A fitted model's guesses for real and hypothetical materials:

Calculations on RbHgYF6 (rubidium mercury yttrium fluoride) [Imma, No. 74] with ML-DFT (r2SCAN) yield an effective mass of electrons of 0.8 mₑ.

Calculations on Ga2ZrO5 (gallium zirconium oxide) [P2_1/c, No. 14] with ML-HSE06 with spin-orbit coupling where it matters, over all directions yield an effective mass of electrons of 0.4 mₑ.